Estimated by a model fitted to DFT

We ran ML-predicted r²SCAN+rVV10 on DyH₂ (111)/Cu₃Sn (021) and found that its work of separation is 1.7 J/m².
We ran ML-predicted r²SCAN+rVV10 on Ti₅Si₃ (101̄0)/A15 W (110) and found that its work of separation is 5.3 J/m².